crystal & space group & functional & result \\
\hline
C8H12Co2O8P2 & P-1, no. 2 & ML-r2SCAN+rVV10 & estimated band gap 2.33 eV \\
TiFePd6Se8 & P-42m, no. 111 & ML-DFT (r2SCAN) & plasma frequency 1.78 eV \\